Within ML-r2SCAN+rVV10 with HSE06 band edges, V(110) on a Li₂SiO₃(100) (lithium metasilicate type) substrate is found to have a Schottky barrier to the conduction band of 1.98 eV.